Rough figures, taken from calculations and perturbed at random

* wurtzite GaN (P63mc), Ca on Ga's site next to Sc on Ga's site: approximate HSE06 hybrid DFT (+1/0) CTL above the VBM 0.45 eV
* monoclinic gallium oxide, Zr$_{\mathrm{Ga}}$–Li$_{\mathrm{Ga}}$ pair: approximate HSE06 hybrid DFT (0/-1) CTL above the VBM 1.47 eV
* monoclinic zirconia (P2$_1$/c), Ta$_{\mathrm{Zr}}$–La$_{\mathrm{Zr}}$ pair: approximate HSE06 hybrid DFT (+1/0) CTL above the VBM 0.29 eV
* zinc-blende cadmium telluride, H$_{\mathrm{i}}$–In$_{\mathrm{Cd}}$ pair: approximate HSE06 hybrid DFT (+2/0) CTL above the VBM 0.55 eV
* quartz-type germanium dioxide, Si$_{\mathrm{Ge}}$–N$_{\mathrm{O}}$ pair: approximate HSE06 hybrid DFT (remark: the host may rearrange around N_O–Si_Ge(+2)) (+2/+1) CTL above the VBM 1.34 eV
* BN (boron nitride) (F$\bar{4}$3m), V$_{\mathrm{B}}$–C$_{\mathrm{B}}$ pair: approximate HSE06 hybrid DFT (0/-1) CTL above the VBM 2.63 eV
* monoclinic hafnium oxide (P2$_1$/c), Li$_{\mathrm{i}}$–Si$_{\mathrm{Hf}}$ pair: approximate HSE06 hybrid DFT (+1/-1) CTL above the VBM 4.41 eV
* A-lanthanum oxide, V$_{\mathrm{La}}$–F$_{\mathrm{O}}$ pair: approximate HSE06 hybrid DFT (remark: F_O–v_La can rearrange into a lower defect) (-3/-4) CTL above the VBM 5.48 eV
* zinc-blende gallium phosphide, H$_{\mathrm{i}}$–V$_{\mathrm{P}}$ pair: approximate HSE06 hybrid DFT (remark: v_P–H_i can rearrange into a lower defect) (0/-1) CTL above the VBM 1.47 eV
* C (Fd-3m), As on C's site next to Ge on C's site: approximate HSE06 hybrid DFT (remark: As_C–Ge_C(-1) has rearranged away from the named sites; the host may rearrange around As_C–Ge_C(-1)) (+1/-1) CTL above the VBM 4.31 eV
* w-aluminum nitride, point defect Be$_{\mathrm{Al}}$: approximate HSE06 hybrid DFT (0/-1) CTL above the VBM 0.87 eV
* beta-silicon nitride, P$_{\mathrm{Si}}$–B$_{\mathrm{Si}}$ pair: approximate HSE06 hybrid DFT (remark: some electrons of B_Si–P_Si(-4) may be the host's own; B_Si–P_Si(-4) may not be converged) (-2/-4) CTL above the VBM 5.91 eV